Q: What does ML-r2SCAN give for GaMg<sub>3</sub>N<sub>3</sub> (space group P2<sub>1</sub>/c, monoclinic)?
A: The E<sub>CB2</sub> − E<sub>CB1</sub> is 1.43 eV.

Q: What does ML-r2SCAN give for LiSF<sub>5</sub> (space group Cc, monoclinic)?
A: The E<sub>CB2</sub> − E<sub>CB1</sub> is 0.03 eV.

Q: What does ML-r2SCAN+rVV10 give for C<sub>7</sub>H<sub>9</sub>BrCuN (space group C2/c, monoclinic)?
A: The E<sub>CB2</sub> − E<sub>CB1</sub> is 0.02 eV.

Q: What does ML-r2SCAN give for Pd<sub>2</sub>CdK<sub>2</sub>O<sub>6</sub> (space group C2/m, monoclinic)?
A: The E<sub>CB2</sub> − E<sub>CB1</sub> is 0.31 eV.

Q: What does ML-r2SCAN+rVV10 give for CaTlLiCl<sub>4</sub> (space group Imma, orthorhombic)?
A: The E<sub>CB2</sub> − E<sub>CB1</sub> is 0.24 eV.

Task: estimate the ML-r2SCAN result for Fe<sub>4</sub>Ge<sub>5</sub> (space group P-4c2, tetragonal).
Answer: E<sub>CB2</sub> − E<sub>CB1</sub> 0.08 eV

Task: estimate the ML-r2SCAN result for AgP<sub>3</sub>O<sub>5</sub> (space group C2/m, monoclinic).
Answer: E<sub>CB2</sub> − E<sub>CB1</sub> 0.22 eV

Task: estimate the ML-r2SCAN result for Na<sub>2</sub>La<sub>2</sub>O<sub>2</sub>TeSe (space group P4mm, tetragonal).
Answer: E<sub>CB2</sub> − E<sub>CB1</sub> 0.09 eV

Task: estimate the ML-r2SCAN+rVV10 result for C<sub>15</sub>H<sub>18</sub>N<sub>2</sub>O<sub>2</sub>S (space group P-1, triclinic).
Answer: E<sub>CB2</sub> − E<sub>CB1</sub> 0.09 eV

Task: estimate the ML-r2SCAN result for BiCa<sub>2</sub>SbAs<sub>2</sub>S<sub>8</sub> (space group P2<sub>1</sub>/m, monoclinic).
Answer: E<sub>CB2</sub> − E<sub>CB1</sub> 0.11 eV

Q: What does ML-r2SCAN+rVV10 give for NpSbS4 (space group C2/m)?
A: The E<sub>CB2</sub> − E<sub>CB1</sub> is 0.33 eV.

Task: estimate the ML-r2SCAN result for Ca<sub>6</sub>N<sub>3</sub>Cl<sub>2</sub>F (space group P-3m1, trigonal).
Answer: E<sub>CB2</sub> − E<sub>CB1</sub> 0.24 eV